Estimates, from a fitted model

Each compound, then its ML-estimated enthalpy of formation [eV/atom]
GeAg = 0.09
Li2FeSnSe4 = -0.79
Cs2Cd2I4PtCl4 = -1.18
RuNi2Sn (Fm-3m) = -0.16
ordered Na1.5K0.5S = -1.30
TeBe3I8 = -0.49
Ga4C3 = 0.16
AuO2 = 0.06
Cs2LiLuCl6 = -2.49
Co3Br6Cl2 = -0.72
orthorhombic B2P4O9 (Pbca) = -2.07
ZrFe3 = -0.19
LuAlF6 = -4.13
cubic AuP (Pm-3m) = -0.04
NaH2BrO = -1.36
B3N2 = -0.81
sodium trichloride = -1.06
Y2Fe7 = -0.09
Ce2Te = -1.12
HoFeS3 = -1.45
orthorhombic YSmO3 (Pnma) = -3.87
Rb2LiPrCl6 = -2.45
Ba2Tb2Fe4S9 = -1.53
TiGe2O6 = -2.36